# Properties predicted by machine learning for materials that may not exist

- Al<sub>2</sub>O<sub>3</sub>–crystalline ScTa interface, with 4.5 interfacial O atoms per nm²: ML-DFT-r2SCAN (remark: a learned potential made the glass; this method failed a lab check) effective work function 3.44 eV
- Tl3Y on amorphous Al2O3: ML-DFT-r2SCAN (remark: a learned potential made the glass; this method failed a lab check) effective work function 3.60 eV
- Al<sub>2</sub>O<sub>3</sub>–crystalline Si<sub>3</sub>MoN<sub>4</sub> interface: ML-DFT-r2SCAN (remark: a learned potential made the glass; this method failed a lab check) effective work function 3.92 eV
- SrSc on amorphous SiO2: ML-DFT-r2SCAN (remark: a learned potential made the glass; this method failed a lab check) effective work function 2.86 eV
- crystalline Mo3TaNb4 on amorphous ZrO2: ML-DFT-r2SCAN (remark: a learned potential made the glass; this method failed a lab check) effective work function 3.82 eV
- largely disordered Ba3Ir on amorphous ZrO2: ML-DFT-r2SCAN (remark: a learned potential made the glass; this method failed a lab check) effective work function 3.47 eV
- CuAg on amorphous HfO2: ML-DFT-r2SCAN (remark: a learned potential made the glass; this method failed a lab check) effective work function 4.00 eV
- Pb3Ta on amorphous HfSiO4 with 4.5 O/nm² between them: ML-DFT-r2SCAN (remark: a learned potential made the glass; this method failed a lab check) effective work function 4.65 eV